ML estimates for known or invented materials (not calculations)

Formula & Space group & Functional & Resistivity at 300 K [μΩ cm] \\
\hline
YGaGe & Pmmn, no. 59 & ML-r2SCAN & 30.2 \\
Pd3OsZn4 & Im-3m, no. 229 & ML-r2SCAN & 7.6 \\
SnIrO4 & Cmmm, no. 65 & ML-r2SCAN & 30.7 \\
HfTiMnFe & F-43m, no. 216 & ML-r2SCAN & 25.1 \\
La3Pt8In & R3m & ML-r2SCAN & 70 \\
Ca2Mg6GeP3 & Pmmm & ML-r2SCAN & 52 \\
Mg3Sn & P63/mmc, no. 194 & ML-r2SCAN & 15.5 \\
Ni5MnP & P4/mmm, no. 123 & ML-r2SCAN & 14.5 \\
Ba6Ca3Rh3N4 & P4/mmm, no. 123 & ML-r2SCAN & 33.4 \\
Tl6IO12 & R-3 & ML-r2SCAN & 23.0 \\
Pd4Sn3Si & Pm & ML-PBEsol & 14.2 \\
ZrZn3NiGe5Au9 & P4/mmm, no. 123 & ML-r2SCAN & 33.6 \\